ML estimates for materials that may not exist (not first-principles results):

Q: What does ML-DFT-r2SCAN give for the (001) facet of tetragonal BaH8SiZn2 (P42/mmc, no. 131) (from the bulk band edges)?
A: The E_vac − E_VBM is 4.9 eV.

Q: What does ML-HSE06 + SOC give for the interface of AlAsP (P content 43.75%) with InAlP (In content 12.5%) on a (110) In0.125Al0.875P substrate (remark: this method failed a lab check)?
A: The valence band discontinuity ΔEv (positive if higher in the first layer) is 0.3 eV.